Estimated by a model fitted to DFT

When the Sr$_{Hf}$-Cd$_{Hf}$ associate in monoclinic HfO$_{2}$ (space group P2$_{1}$/c) is calculated with estimated DFT-HSE06, the binding energy of the complex (energy released on pairing) for n-type limit, E$_{F}$ = E$_{c}$ is -0.66 eV.
We ran ML-DFT-HSE06 on the K$_{i}$-C$_{O}$ associate in antiferrodistortive TiSrO$_{3}$ (remark: shallow levels aren't counted) and found that its (7+/5+) level's depth below the conduction band minimum is 1.54 eV.
We ran ML-predicted DFT-HSE06 on the Fe$_{Hf}$-Cd$_{Hf}$ associate in hafnium zirconium oxide (HfZrO$_{4}$) (space group Pc) (an ordered alloy) and found that its binding energy of the complex (energy released on pairing) for Cd$_{Hf}$′ + Fe$_{Hf}$′ → (Cd$_{Hf}$–Fe$_{Hf}$)′′ is 0.3 eV.
We ran estimated DFT-HSE06 on B on Si's site next to Ta on Si's site in Si2N2O (space group Cmc21) (remark: shallow levels aren't counted) and found that its (1−/2−) level relative to the valence band maximum is 5.46 eV.
When interstitial S diffusion in GeO$_{2}$ (space group P3$_{1}$21) (α-quartz, q = -2) is calculated with ML-estimated DFT-r2SCAN, the migration barrier is 0.51 eV.
We ran ML-DFT-HSE06 on Hf on Si's site next to interstitial C in alpha-quartz SiO2 (space group P3221) (remark: shallow levels aren't counted) and found that its (2+/1+) level's depth below the conduction band minimum is 5.69 eV.
We ran surrogate DFT-HSE06 on the F$_{i}$-Cl$_{i}$ associate in 4H-SiC and found that its binding energy of the complex (energy released on pairing) for Cl$_{i}^{•}$ + F$_{i}^{•}$ → (Cl$_{i}$–F$_{i}$)$^{••}$ is 0.62 eV.
We ran estimated DFT-HSE06 on Li on Al's site next to Lu on Al's site in θ-Al2O3 (space group C2/m) (remark: shallow levels aren't counted) and found that its (2+/1+) level's depth below the conduction band minimum is 6.51 eV.
When migration of the Ge$_{Cd}$–V$_{Cd}$ pair in cadmium telluride (CdTe) (space group F$\bar{4}$3m) (zinc-blende, q = 0) is calculated with ML-DFT-r2SCAN, the migration barrier is 1.73 eV.
We ran ML-predicted DFT-r2SCAN on interstitial As diffusion in C (space group Fd$\bar{3}$m) (diamond-cubic, q = +3) and found that its migration barrier is 4.5 eV.
When the Y$_{In}$-Li$_{In}$ associate in bixbyite In$_{2}$O$_{3}$ (space group Ia$\bar{3}$) is calculated with ML-DFT-HSE06, the binding energy of the complex (energy released on pairing) for neutral pair from neutral constituents is 0.29 eV.
When interstitial W diffusion in gallium arsenide (GaAs) (space group F$\bar{4}$3m) (zinc-blende, q = +1) is calculated with ML-estimated DFT-HSE06, the migration barrier is 1.25 eV.
We ran ML-DFT-HSE06 on the C$_{i}$-C$_{Zr}$ associate in m-ZrO$_{2}$ (remark: shallow levels aren't counted) and found that its (2+/0) level's depth below the conduction band minimum is 2.11 eV.
We ran ML-estimated DFT-HSE06 on the Ni$_{i}$-Zn$_{Ge}$ associate in diamond-cubic Ge (remark: shallow levels aren't counted) and found that its (0/1−) level relative to the valence band maximum is 0.04 eV.
We ran ML-predicted DFT-HSE06 on the V$_{Ga}$-Si$_{Ga}$ associate in wurtzite GaN and found that its binding energy of the complex (energy released on pairing) for Si$_{Ga}^{•}$ + V$_{Ga}^{×}$ → (Si$_{Ga}$–V$_{Ga}$)$^{•}$ is 0.42 eV.
We ran surrogate DFT-HSE06 on the Sb$_{Zn}$-La$_{Zn}$ associate in indium gallium zinc oxide (InGaZnO$_{4}$) (space group P2/m) (an ordered alloy) and found that its binding energy of the complex (energy released on pairing) for La$_{Zn}^{•}$ + Sb$_{Zn}^{•}$ → (La$_{Zn}$–Sb$_{Zn}$)$^{••}$ is -0.19 eV.
We ran estimated DFT-HSE06 on the F$_{P}$-B$_{Ga}$ associate in zinc-blende GaP (space group F$\bar{4}$3m) (remark: shallow levels aren't counted) and found that its (2+/1+) level relative to the valence band maximum is 1.05 eV.
When the Zn$_{Si}$-In$_{Si}$ associate in diamond cubic Si is calculated with estimated DFT-HSE06 (remark: shallow levels aren't counted), the (1+/0) level relative to the valence band maximum is 0.01 eV.
We ran estimated DFT-HSE06 on the Nb$_{Ga}$-N$_{O}$ associate in monoclinic Ga$_{2}$O$_{3}$ and found that its binding energy of the complex (energy released on pairing) for N$_{O}^{•}$ + Nb$_{Ga}^{••}$ → (N$_{O}$–Nb$_{Ga}$)$^{•••}$ is -0.72 eV.
When the Cr$_{i}$-La$_{Zn}$ associate in zincite (ZnO) is calculated with ML-estimated DFT-HSE06, the binding energy of the complex (energy released on pairing) for n-type limit, E$_{F}$ = E$_{c}$ is 0.18 eV.
When the Sr$_{Zn}$-Al$_{Zn}$ associate in cubic ZnTe is calculated with ML-predicted DFT-HSE06, the binding energy of the complex (energy released on pairing) for Al$_{Zn}^{•}$ + Sr$_{Zn}^{×}$ → (Al$_{Zn}$–Sr$_{Zn}$)$^{•}$ is 0.1 eV.
We ran surrogate DFT-HSE06 on the Na$_{Sn}$-Be$_{Sn}$ associate in cassiterite (SnO$_{2}$) (remark: shallow levels aren't counted) and found that its (1−/2−) level relative to the valence band maximum is 1.63 eV.
When W on La's site next to a vacancy of Al in rhombohedral LaAlO3 (space group R-3c) is calculated with ML-DFT-HSE06 (remark: shallow levels aren't counted), the (3−/4−) level relative to the valence band maximum is 5.27 eV.
We ran surrogate DFT-HSE06 on a substitutional N impurity at the O site adjacent to a substitutional Ag impurity at the Be site in α-BeO (remark: shallow levels aren't counted) and found that its (2+/1+) level relative to the valence band maximum is 1.25 eV.